Estimated by a model fitted to DFT

| Formula | Space group | System | Functional | Remark | Result |
|---|---|---|---|---|---|
| Al2O3 | C2/m | phosphorus migration by the vacancy mechanism, θ-phase, on Al's site, paired with a vacancy of Al, charge -1 | estimated HSE06 | - | migration energy 3.65 eV |
| 3C-SiC | - | B on C's site next to interstitial K | ML-HSE06 | - | charge-conserving binding energy for B_C(0) + K_i(+1) → B_C–K_i(+1) 0.5 eV |
| m-HfO2 | - | nearest-neighbour configuration of a single Ti atom replacing Hf and substitutional Ta on the Hf site | estimated HSE06 | - | binding energy (attraction positive) for Ta_Hf(+1) + Ti_Hf(-1) → Ta_Hf–Ti_Hf(0) 0.34 eV |
| cubic diamond (C) | - | Ni at an interstitial site and one B atom in place of a host C atom side by side | surrogate HSE06 | - | binding energy (positive if they attract) (Fermi level at mid-gap) 1.19 eV |
| monoclinic ZrO2 | P21/c | Ca on Zr's site next to W on Zr's site | ML-predicted HSE06 | - | binding energy of the -3 complex -0.25 eV |
| hexagonal La2O3 | P-3m1 | Cu_La-V_O complex | estimated HSE06 | shallow levels aren't counted | energy of the -3/-4 transition above the valence band top 5.11 eV |
| β-Ga2O3 | - | nearest-neighbor pair of silicon substituting for oxygen and scandium on the gallium site | surrogate HSE06 | - | binding energy, neutral complex from neutral partners -0.25 eV |
| silicon | - | O at an interstitial site and Be occupying one Si site side by side | ML-estimated HSE06 | shallow levels aren't counted | transition level above valence band (-1/-2) 0.34 eV |
| α-quartz SiO2 | P3221 | Sn_Si-Sn_Si complex | ML-estimated HSE06 | - | charge-conserving binding energy for Sn_Si(0) + Sn_Si(0) → Sn_Si–Sn_Si(0) -0.15 eV |